Learned estimates of DFT results (not calculations).

formula, symmetry, case, method, net magnetic moment of the vacancy supercell relative to the pristine supercell [Bohr magnetons]
MnCu3, Pm-3m, neutral Mn vacancy, ML-r2SCAN, 3.962
KBa7Ir12O36(O2), P1, neutral missing oxygen atom (v_O), ML-r2SCAN, 0.059